Surrogate-model predictions

crystal  method  remark  result
YRh2(110) (Fd-3m) deposited on hafnium dodecaboride (110) (Fm-3m)  ML-r2SCAN+rVV10  -  work of separation per unit area 5.06 J/m2
tin(110) (I41/amd) deposited on yttrium dihydride (111) (Fm-3m)  ML-r2SCAN+rVV10  -  work of separation per unit area 1.37 J/m2
zinc(0001) (P63/mmc) deposited on aluminum fluoride (0001) (R-3c)  ML-r2SCAN+rVV10  this method failed a lab check: work of separation  work of separation per unit area 0.23 J/m2
YGe3(010) (Cmcm) deposited on InGaO3(0001) (P63/mmc)  ML-r2SCAN+rVV10  this method failed a lab check: work of separation  work of separation per unit area 2.41 J/m2
zirconium monogermanide (110) (Pnma) deposited on palladium(100) (Fm-3m)  ML-r2SCAN+rVV10  -  work of separation per unit area 4.02 J/m2
actinium(110) (Fm-3m) deposited on calcium(100) (Fm-3m)  ML-r2SCAN+rVV10  -  work of separation per unit area 1.17 J/m2
potassium hexachlorostannate (110) (Fm-3m) deposited on strontium pyroniobate (010) (Cmc21)  ML-r2SCAN+rVV10  -  work of separation per unit area 0.22 J/m2
ScAlCO(01-12) (R-3m) deposited on barium ditelluride (112) (I4/mcm)  ML-r2SCAN+rVV10  -  work of separation per unit area 0.94 J/m2
calcium fluoride (111) (Fm-3m) deposited on zinc sulfide (0001)B (P63mc)  ML-r2SCAN+rVV10  -  work of separation per unit area 0.38 J/m2
R-3m LiRhO2(0001) on Cmcm Ta3N5(001)  ML-r2SCAN+rVV10  -  work of separation per unit area 2.05 J/m2
silver(111) on top of silicon nitride (10−10) (α-silicon nitride type)  ML-r2SCAN+rVV10  this method failed its lab check  interface separation energy 1.33 J/m2
Cmcm Pd3Te2(110) on Fd-3m Ge(100)  ML-r2SCAN+rVV10  this method failed a lab check: work of separation  work of separation per unit area 1.8 J/m2
Fm-3m NaBr(100) on Pnma PbCl2(100)  ML-r2SCAN+rVV10  -  work of separation per unit area 0.19 J/m2
dinickel boride (101) (I4/mcm) deposited on molybdenum monocarbide (10-10) (P-6m2)  ML-r2SCAN+rVV10  -  work of separation per unit area 4.54 J/m2
lithium peroxide (10-12) (P63/mmc) deposited on InGaSb2(100) (P-4m2) [zincblende (110)]  ML-r2SCAN+rVV10  -  work of separation per unit area 1.38 J/m2
YIr2(110) (Fd-3m) deposited on yttrium oxide (110) (Ia-3)  ML-r2SCAN+rVV10  this method failed a lab check: work of separation  work of separation per unit area 1.9 J/m2